Surrogate-model predictions

* P63/mmc Nb2GaC(0001) on R-3c Ga2O3(0001): surrogate r2SCAN+rVV10 (remark: this method failed a lab check: work of separation) interfacial work of separation 2.23 J m-2